Estimates, from a fitted model

For each compound: ML-estimated E_g [eV]; ML-estimated thermal expansion coefficient α [ppm/°C]; ML-estimated melting temperature T_m [kelvins]
Hg14Cd3GeTe15S4: 0.43, 7.7, 888
PbMo0.5W0.5O4: 3.61, 15, 1334
Al5Cd8O15F: 3.40, 8, 1676
Na3CdSb0.08Y0.92Se4: 2.27, 18, 1260
W2CuTm2Se2O14: 2.77, 9, 1323
Zn2Ta0.4V0.6O4H: 2.44, 8, 1507
MgYbCsS3: 2.85, 17, 1575
Ta4Li2O11: 4.31, 9, 1843
C4H19Rb19Hg7N4Se19 (Cmcm, #63): 2.06, 28, 634
Li3Ta2AsS9.9Te1.1: 1.76, 19, 962
Ag7GeS5I (F-43m, #216): 1.35, 16, 1058
V2Rb2P2SO11: 2.10, 15, 1104
Nb2Ta2SrO11: 3.52, 4.7, 1844
CuBa2O3: 1.35, 15, 1805
InNaRb2Cl6: 4.65, 33, 912
Hf0.12Ti0.88Se2: 0.08, 16, 1394